Estimates from a network trained on simulations for possibly hypothetical materials.

Formula, Symmetry, Theory, Electron polaron mass [m_e]
O24 Pd8 Si1 Ti3, C2/m, ML-r2SCAN+rVV10 and r2SCAN, 1.08
Li2 Se3 Sn2, C2/c, ML-r2SCAN+rVV10 and r2SCAN, 0.41
Cd1 O2 Sr1, Pna21, ML-r²SCAN, 0.44
La1 Li3 Sb2, P-3m1, ML-r²SCAN, 0.336
Ba1 Ca3 Ge2, Pmc21, ML-r²SCAN, 0.264
ferroelectric KH2PO4, -, ML-r2SCAN+rVV10 and r2SCAN, 1.05
La3 O40 P12 Sb3, C2, ML-r²SCAN, 14.0
NaZn3InS5, P1, ML-r²SCAN, 0.261
Ga4 Hf1 Se8, C2/m, ML-r²SCAN, 0.48
Ca1 O4 Sr1 Ti1, P21/c, ML-r²SCAN, 3.60
Au1 In1 Zr1, F-43m, ML-r²SCAN, 0.41
N2SnSe2, C2/m, ML-r2SCAN+rVV10 and r2SCAN, 0.59
Hf1 O4 Zn2, P4122, ML-r²SCAN, 0.50
ScTlS2, P63/mmc, ML-r²SCAN, 1.21
Ag1 Ca1 F6 V1, P321, ML-r²SCAN, 13.8
Ag1 Ge1 Se4 Tl1, I-4, ML-r2SCAN+rVV10 and r2SCAN, 0.141
As1 In1 Se1 Zn1, R3m, ML-r2SCAN+rVV10 and r2SCAN, 0.067
Ca5 P18 Ti6 Zn10, Pbam, ML-r²SCAN, 0.92
Li2U3V2O15, I41/amd, ML-r²SCAN, 14.0
Ca1 P1 Sc1 Si1 Sr1, Pmn21, ML-r2SCAN+rVV10 and r2SCAN, 0.54
Al2 F2 N2 O8 Sr1, P212121, ML-r²SCAN, 14.0
Cs3 Li1 O7 P2, C2221, ML-r²SCAN, 1.17
LiTh2N3, Cmc21, ML-r²SCAN, 1.08
InHg2SbAsIO11, Cm, ML-r²SCAN, 0.49